Machine-learning estimates, not calculations

## monoclinic HfO2, Ba at a site normally held by Hf as a nearest neighbour of Sr occupying one Hf site
ML-predicted HSE06 results
Fermi-level-dependent binding energy at the host's own trapped hole's level: 0.34 eV